Approximate values: calculated results with some random noise added.

For Al alloyed with Zr (T = 450 K), approximate r2SCAN gives the free energy of segregation to grain boundaries as -0.41 eV.
When a defect pair of fluorine substituting for oxygen and a missing hafnium atom in ordered Hf₀.₅Zr₀.₅O₂ (Pc, an ordered alloy) (remark: the host may rearrange around F_O–v_Hf(0); F_O–v_Hf can rearrange into a lower defect) is treated with approximate r2SCAN, the transition level above valence band (0/-3) is 0.72 eV.
With approximate HSE06 + SOC, the shift of the electron barrier for In for Si in plane 2 (site 2, with 1 Hf and 4 Si as neighbours) at a contact of amorphous Hf0.50Si0.50 on Si, sample 3 is 0.36 eV.
For Pdᵢ migration in corundum alumina (q=0), the upper bound on the migration barrier (in all three dimensions) at the approximate r2SCAN level of theory is about 1.8 eV.
We report the approximate r2SCAN unrelaxed work of separation for crystalline Mo3Ru on amorphous ZrO2 (remark: a learned potential made the glass) as 2.70 J/m².
Note on N in place of As or P at the interface of In0.5Ga0.5As on InP(001) (0.72×10¹⁴ per cm²): shift of the band offsets (In0.5Ga0.5As less InP) with approximate r2SCAN is -0.03 eV.
The predicted segregation energy (from the interior of In0.5Ga0.5As) for Sn incorporated on Ga or In sites at the In₀.₅Ga₀.₅As/InP(001) heterojunction interface (1.43×10¹⁴ per cm²), using approximate r2SCAN, is about 0.1 eV.
The approximate HSE06 data give the binding energy (positive if they attract) (between neutral defects) for C on O's site next to C on Si's site in α-quartz SiO2 (P3221) as about 2.76 eV.
In this work, the work of separation for I4/mmm Ca4P2O(001) on Pnma PbCl2(100) at the approximate r2SCAN+rVV10 level is 0.24 J/m².
Q: What is the approximate r2SCAN+rVV10 with HSE06 band edges conduction offset (film less substrate) for the α-Ge₃N₄(101̄0)/cubic InP(110) interface? A: about 0.77 eV.
The short answer is that the approximate r2SCAN segregation energy (from the interior of In0.5Ga0.5P) for C incorporated on As or P sites at the In₀.₅Ga₀.₅P/GaAs(001) heterojunction interface (0.78×10¹⁴ per cm²) is about -0.22 eV.
With the approximate r2SCAN functional, the top of the highest hop in which the guest moves for O migration by the vacancy mechanism in TaC (Fm-3m, rock-salt, on C's site, paired with a vacancy of C) works out to 1.9 eV.
Evaluating the binding energy (positive if they attract) (between neutral defects) for a defect pair of cadmium substituting for gallium and interstitial gallium in GaN (gallium nitride) with approximate HSE06 gives 3.55 eV.
[approximate r2SCAN with hybrid band edges, after melting in r2SCAN] The electron barrier for amorphous Al0.6Si0.4O1.7 on Ge (remark: this method failed its lab check) is 3.16 eV.
